Surrogate-model predictions

We ran estimated r²SCAN+rVV10 on Pm-3m TiIr3(100) deposited on Pm-3m TmMg(100) and found that its work of separation (WoS) is 4.73 J/m².
We ran estimated r²SCAN+rVV10 on MoB2(10−14) with a Ni(001) overlayer (remark: this method has passed no lab check, and failed one on pairs that react) and found that its interfacial cleavage energy is 4.34 J/m².
When P63/mmc Nb2GaC(0001) deposited on Cmc21 Mg2PN3(100) is calculated with estimated r²SCAN+rVV10 (remark: this method failed a lab check: work of separation), the work of separation (WoS) is 1.75 J/m².
When I4/mmm Dy2O2Te(101) deposited on R-3m RbLaO2(0001) is calculated with estimated r²SCAN+rVV10, the work of separation (WoS) is 0.64 J/m².